orthorhombic Pa$_{2}$Nb$_{4}$Br$_{24}$O$_{3}$ (space group No. 71), at 300 K by ML-r2SCAN+rVV10 → isotopically pure lattice thermal conductivity 0.43 W/(m K)
Ca6V4SiO18 (space group C2) by ML-r2SCAN → mean lattice thermal conductivity with one isotope of each element at 300 K by the Boltzmann equation in r2SCAN 1.20 W/(m K)
triclinic Be$_{2}$Al$_{3}$TeO$_{7}$ (space group No. 1), at 300 K by ML-r2SCAN → isotopically pure lattice thermal conductivity 17.0 W/(m K)
orthorhombic NiScMoO$_{4}$ (space group No. 74), at 300 K by ML-r2SCAN+U → isotopically pure lattice thermal conductivity 19.9 W/(m K)